A fitted model's guesses for known or invented materials (not simulated directly).

## CaLaAl2Si2 in P-3m1, trigonal
ML-DFT-r2SCAN results
reflectivity for light of wavelength 450 nm: 43.3 %

## K2CdBr2F2 in I4/mmm, tetragonal
ML-r2SCAN+rVV10 shifted to the HSE06 gap results
refractive index at 589 nm (E ⊥ c): 1.68